# Predictions of a model fitted to DFT (not simulated directly)

Calculations on Na3In2CrO6 (C2/m) with ML-r2SCAN+U yield a lead of parallel spins over the best other order of -1 meV per magnetic atom.